Provenance: each value below was estimated by a machine-learned model emulating the named method, and none was calculated or measured. Some random noise has been added.

The interface segregation energy that ML-r²SCAN assigns to one cobalt atom in an interstitial position sitting between the Mo (bcc) film and the Si(001) surface (remark: an idealized interface) is -2.6 eV.
The value we adopt for the ML-HSE Eb (neutral defects, isolated defects minus complex) of the Ba-As pair (Ba_{Sn}–As_{O}) in rutile stannic oxide is 2.6 eV.
The ML-r²SCAN result for the energy of segregation (dopant at the optimal interface site minus dopant in the semiconductor) of one oxygen atom in an interstitial position at the junction of Bi (arsenic type) and SiGe(001) (remark: an idealized interface) is about -0.3 eV.
[ML-r2SCAN+rVV10] The work of separation (relaxed, with the impurity staying on whichever surface gives the lower energy) for the Ir(111)/tetragonal zirconia-structured ZrO2(101) boundary decorated with an amount of chlorine equivalent to 1/4 ML (remark: this method failed a lab check: a work of adhesion's change between two substrates) is 0.32 J/m².
When AgMg(110) deposited over 12.3 atoms/nm² of zirconium on Si-terminated Ti3SiC2(0001) (remark: this method has passed no lab check, and failed one on pairs that react) is treated with ML-r2SCAN+rVV10, the relaxed work of separation is about 2.8 J/m².
The entry for a substitutional sulfur atom located at the Ge(110)/AuCu (relaxed from COD 9004223) boundary (remark: an idealized interface) records the ML-r²SCAN minimum segregation energy (interface minus semiconductor interior, at the most favourable site) as about -2.1 eV.
System: Rh(001) in contact with SnO2(110) across an interface containing 4.7 boron atoms per square nanometre (remark: not checked against measurements); functional: ML-r²SCAN; relaxed work of separation: about 1.4 J/m².
Within ML-HSE, the E_bind (> 0 is attractive) for neutral defects for a Na–Sb defect pair (Na(B)–Sb(B)) in c-boron nitride comes to 4.8 eV.
We report the ML-r²SCAN energy of segregation (dopant at the optimal interface site minus dopant in the semiconductor) for a single phosphorus atom replacing Ge in the interfacial region of TaGe2/Ge(111) (remark: an idealized interface) as -2.05 eV.
